Machine-learning estimates, not calculations

{"formula": "cubic Cu3Au(100)/trigonal Sb2Te(0001)", "xc": "surrogate r²SCAN+rVV10", "work of separation W_sep [J/m2]": 1.4}
{"formula": "Pm-3m MgPd(100) on Pm-3m TiRe(110)", "xc": "surrogate r²SCAN+rVV10", "work of separation W_sep [J/m2]": 3.9}